Te2AlAs (space group No. 122), As(i) diffusion, path: the easiest by ML-r2SCAN on a learned potential's paths => migration barrier 0.4 eV
Ca5TaCuIrO9 (space group No. 1) by ML-DFT-r2SCAN => bulk elastic modulus 122 GPa
Sr0.5Ca0.5Zr0.75Hf0.25O3–SrTi0.25Sn0.75O3 heterointerface on NaTa0.25Nb0.75O3(001) by an ML model of a dielectric-dependent hybrid with spin–orbit coupling (remark: this method failed a lab check) => valence-band offset (Sr0.5Ca0.5Zr0.75Hf0.25O3 minus SrSn0.75Ti0.25O3) 0.1 eV
Mn51Co30Ni15Nb4 glass (at.%) by ML-DFT-r2SCAN (remark: a learned potential made the glass) => mass per unit volume 7.4 g/cm3
bilayer NbWTe4 by ML-r2SCAN+rVV10 (remark: this method failed a lab check) => ideal work of separation 0.38 J m⁻²
PbTiO3–KSb0.5Nb0.5O3 heterointerface on BaTi0.5Ge0.5O3(001) by an ML model of a dielectric-dependent hybrid with spin–orbit coupling (remark: this method failed a lab check) => conduction-band offset (KNb0.5Sb0.5O3 minus PbTiO3) 0.8 eV
Ga3Bi (space group No. 57) by ML-r2SCAN+rVV10 => modulus of elasticity in shear 13 GPa
(110) Ca4Te3 surface (space group No. 220) by ML-r2SCAN+rVV10 => surface energy per unit area 0.6 J m⁻²